# Approximate values from a learned model for possibly hypothetical materials

monoclinic HfS3(001) grown on hexagonal MgTe(10-10) by ML-r2SCAN+rVV10 with HSE06 band edges → band offset VBM(HfS3) − VBM(MgTe) -0.91 eV
Ti2MgSi [P4mm] by ML-r2SCAN meta-GGA → compression modulus 95 GPa
CsZnI3 [P4/mbm, tetragonal] by ML-r2SCAN+rVV10 → ΔH_f -1.13 eV/atom
amorphous Al72Mg21Na7 oxide by ML-r2SCAN meta-GGA (remark: a learned potential made the glass) → ε_s 8.4
NaLa7Ta7IO32 [P1, triclinic] by ML-r2SCANh → estimated VBM–CBM gap 4.13 eV
ReB3 [P6_3/mmc, hexagonal], point defect V(B)^{0}, B-rich limit by ML-r2SCAN meta-GGA → formation energy 1.02 eV
Pu2P3N7 [P2_12_12, orthorhombic], (012) slab by ML-r2SCAN meta-GGA → surface energy σ 1.52 J/m²
junction between HgxCd1−xTe (x = 0.6875) and ZnxCd1−xTe (x = 0.375), pseudomorphic on MgS0.3125Te0.6875(001) by ML-HSE06 + spin-orbit coupling (remark: this method failed a lab check) → band offset CBM(Zn0.375Cd0.625Te) − CBM(Hg0.6875Cd0.3125Te) 0.99 eV
MnAl2 [Fddd], Al and Mn on each other's sites, charge: 0 by ML-r2SCAN meta-GGA → antisite pair formation energy (nearby sites) 0.94 eV
cubic Ge(110) with a cubic MgSe(100) overlayer by ML-r2SCAN+rVV10 (remark: this method failed a lab check) → separation work 0.59 J/m²
Be2NiMnAl2O8 [P-1], O migration by the vacancy mechanism, charge: -2, path: the easiest by ML-r2SCAN on a learned potential's paths → migration barrier E_m 1.55 eV
Cd3GeTe3S [P4_2/mmc, tetragonal] by ML-HSEsol → estimated VBM–CBM gap 0.67 eV
TiNbBi2 [P-3m1], (0001) surface by ML-RPBE → adsorption energy of atomic hydrogen at the GGA-RPBE level -0.35 eV
Ga3SiCP3 [Pmn2_1, orthorhombic], (100) slab by ML-r2SCAN meta-GGA → valence band maximum below the vacuum level 5.40 eV
BaSn2S3 [Immm, orthorhombic] by ML-r2SCAN+rVV10 → effective mass of electrons 0.28 m₀
Na2Zr(BO3)2 [R-3m, rhombohedral], (0001) slab by ML-RPBE → adsorption energy of atomic hydrogen at the GGA-RPBE level 1.81 eV
Te2O5 [P2_1, monoclinic], point defect N(O) by ML-HSE06 hybrid DFT (remark: further charges may be stable) → (−1/0) level relative to the valence band maximum 1.58 eV
DyMoO4F [P2_1/c, monoclinic], point defect V(F), in the growth environment that most promotes this defect by ML-r2SCAN with HSE06 band edges (remark: further charges may be stable) → formation energy with the Fermi level at midgap -0.65 eV
HfTi2O6 [Imma, orthorhombic] by ML-r2SCAN meta-GGA → modulus of elasticity in shear 65 GPa
TiN(001) on top of Hf-ended SrHfO3(101) by ML-r2SCAN+rVV10 with HSE06 band edges → Schottky barrier Φ_n 1.62 eV
CeAgNSe [P4/nmm, tetragonal] by ML-r2SCAN meta-GGA → effective mass (holes) 0.67 m₀
Y3CuO6 [P-1, triclinic], point defect N(O) by ML-HSE06 hybrid DFT (remark: further charges may be stable) → (−1/0) level relative to the valence band maximum 2.05 eV
Ti3N [R-3m, rhombohedral], (10-17) slab by ML-r2SCAN meta-GGA → surface energy σ 2.17 J/m²
junction between InxGa1−xAs (x = 0.75) and In0.625Al0.3125Ga0.0625As0.8125Sb0.1875, pseudomorphic on GaSb(110) by ML-HSE06 + spin-orbit coupling (remark: this method failed a lab check) → band offset VBM(In0.75Ga0.25As) − VBM(In0.625Al0.3125Ga0.0625As0.8125Sb0.1875) -0.01 eV